# Neural-network predictions for possibly hypothetical materials

We ran an ML model of a dielectric-dependent hybrid with spin–orbit coupling on NaTaO3/KNbO3 on PrInO3(001) (remark: this method failed a lab check) and found that its electron barrier from NaTaO3 into KNbO3 is -0.9 eV.

When barium tungstate (101)/rhombohedral molybdenum disulfide (0001) is calculated with ML-r²SCAN+rVV10 with HSE06 band edges, the hole barrier from BaWO4 into MoS2 is -1.1 eV.